Output of a DFT surrogate for known or invented materials (not calculations)

With ML-r²SCAN, we obtain for the Bi–Tb exchange defect in Tb2BiO2 [I4/mmm, No. 139] (charge: 0) a close anti-site pair energy of 8.23 eV.

With ML-r²SCAN+rVV10, we obtain for the silver–vanadium anti-site defect pair in Rb2AgVS4 [Fddd, No. 70] (charge: 0) a close anti-site pair energy of 2.54 eV.